Machine-learning estimates, not calculations

crystal, method, remark, work of separation per unit area [J/m²]
tetragonal Sn(101) deposited on B2 PrMg(110), ML-estimated r²SCAN+rVV10, -, 1.92
P63/mmc AuSn(0001) on R-3m AgScO2(0001), ML-estimated r²SCAN+rVV10, this method failed a lab check: work of separation, 1.96
P63/mmc CrSb(10-10) on Cmcm YSi(010), ML-estimated r²SCAN+rVV10, -, 1.48
I4/mmm In(101) on Fm-3m SrCl2(111), ML-estimated r²SCAN+rVV10, this method failed a lab check: work of separation, 0.21